Approximate values: calculated results with some random noise added.

We report the approximate r²SCAN upper-bound estimate of the three-dimensional migration energy barrier for N migration by the vacancy mechanism in ZrSiO4 (I41/amd, zircon-type, on O's site, paired with a vacancy of O, charge +1) (remark: In r2SCAN a form with the empty site further from the guest, or the host further rearranged, lies up to 0.5 eV below the lowest compact form; The r2SCAN search in 96 sites also met a path whose top is at only about 1.8 eV) as 2.87 eV.
Using approximate r²SCAN, we find that the upper-bound estimate of the three-dimensional migration energy barrier for Pd migration by the interstitial mechanism in HfO2 (Pca21, polar orthorhombic, charge +2) is 3.88 eV.
The approximate r²SCAN upper bound to the energy barrier for 2D migration in the (1 -1 0) plane for Sr migration by the vacancy mechanism in GeO2 (P42/mnm, rutile, on Ge's site, paired with a vacancy of Ge, charge -6) (remark: The guest and the vacancy have formal charges of one sign, so they may repel, and be kept together only by the definition) is about 2.84 eV.
Here the upper-bound estimate of the three-dimensional migration energy barrier for argon diffusing interstitially in polar orthorhombic HfO2 (q=0) is given by approximate r²SCAN as 3.3 eV.
Entry for tin diffusing interstitially in orthorhombic YF3 (q=0): approximate r²SCAN upper-bound estimate of the three-dimensional migration energy barrier = 2.2 eV.
Approximate r²SCAN | lithium diffusing interstitially in α-quartz SiO2 (q=+1) | upper-bound estimate of the three-dimensional migration energy barrier | 1.0 eV
